MgNi₂SO₆ [P2₁/c, monoclinic] was studied in ML-r2SCAN+U (remark: without LO-TO splitting), where its top zone-centre optical mode equals 946 cm⁻¹.
amorphous SiO₂/HfO₂ with a mixed-oxide dipole layer (75% Pa, 25% Ho) was studied in ML-r²SCAN (remark: a learned potential made the glass; this method failed a lab check; the HfO2 is largely crystalline), where its ΔV_T equals -0.15 V.
Within ML-r²SCAN, the (111) surface of Fe5Ge3 [P4/mmm] is found to have a surface energy σ of 1.2 J m⁻².
the In₀.₆₈₇₅Ga₀.₃₁₂₅As/AlAs₀.₁₂₅Sb₀.₈₇₅ heterojunction on InP(001) was studied in ML-HSE06+SOC (remark: this method failed a lab check), where its CBM of AlAs₀.₁₂₅Sb₀.₈₇₅ relative to In₀.₆₈₇₅Ga₀.₃₁₂₅As equals 1.0 eV.
Within ML-HSE06, a Sr substitutional on Ag (Sr_Ag) in stannite-type silver zinc tin sulfide (remark: further charges may be stable) is found to have a (0/+) CTL above the VBM of 1.3 eV.
BeHf₅C₄ [C2/m, monoclinic] was studied in ML-r²SCAN, where its bulk modulus equals 184 GPa.
the β-Ga₂O₃/β-Al₀.₅In₀.₅GaO₃ heterojunction on β-Al₀.₂₅In₀.₅Ga₁.₂₅O₃(001) was studied in an ML model of a dielectric-dependent hybrid+SOC (remark: this method failed a lab check), where its CBM of β-Al₀.₅In₀.₅GaO₃ relative to β-Ga₂O₃ equals 0.1 eV.
Within ML-r2SCAN+rVV10 with HSE06 band edges, a W(110) coating on lithium metasilicate-structured Li₂SiO₃(100) is found to have an electron Schottky barrier of 2.6 eV.
Within ML-r2SCAN+rVV10, P3̄m1 SnS₂(0001)/Fm3̄m PbSe(100) (remark: this method failed a lab check) is found to have a work of separation (WoS) of 0.3 J m⁻².
Mg₂Be₃Bi₃H₄F₉ [F222, orthorhombic] was studied in ML-r2SCAN+rVV10, where its hole eff. mass equals 0.6 m0.
Within ML-r²SCAN, HoMgY [P-62m] is found to have an electrical resistivity at 300 K of 90 μΩ cm.
Within ML-r2SCAN+rVV10, a (110)-oriented surface of B₂SO₆ [P2₁/c, monoclinic] is found to have an ionization energy of 8.7 eV.
Within ML-r2SCAN+rVV10 with HSE06 band edges, a Cl substitutional on S (Cl_S) in InSiS₃ [C2/m, monoclinic] (remark: further charges may be stable) is found to have a (0/+) CTL above the VBM of 1.9 eV.
Within ML-r²SCAN, amorphous Al83Te17 oxide (remark: a learned potential made the glass) is found to have a static relative permittivity of 10.
Within ML-r2SCANh, Ta₃ScN₆ [Ia3̄, cubic] is found to have a formation energy of -1.5 eV atom⁻¹.
Within ML-r²SCAN, a (331)-oriented surface of Pd₃P₄ [Fd3̄m, cubic] is found to have an E_ad of H using r²SCAN of -0.4 eV.
Er and Sc on each other's sites in Dy₂ErScP₄ [P2/m, monoclinic] (charge: 0) was studied in ML-r²SCAN, where its energy required to interchange two atoms on nearby lattice sites equals 0.0 eV.
Within ML-r²SCAN, Ti₂NH [P3m1, trigonal] is found to have a predicted E_g of 0.0 eV.
Si₁₄H₂₄AuKN₂O₆S₂ [P1̄, triclinic] was studied in ML-r2SCAN+rVV10, where its electron effective mass m* equals 2.4 m0.
Within ML-r2SCAN+rVV10, Ba₄Bi₃MgO₁₂ [Im3̄m, cubic] is found to have a G of 80 GPa.
MgHfZr [I4mm] was studied in ML-r²SCAN, where its bulk modulus equals 75 GPa.
amorphous Ge64Te36 was studied in ML-r2SCAN with HSE06's shift (remark: a learned potential made the glass; this method failed a lab check), where its predicted optical gap E_opt from Tauc extrapolation equals 0.3 eV.
Within ML-r2SCAN+rVV10, Rh3Pb2NpTe6 [C2/m] is found to have a plasma frequency ω_p of 1.6 eV.
Within ML-PBEsol, ZrTi₅GaSiB [C2, monoclinic] is found to have a formation energy of -0.5 eV atom⁻¹.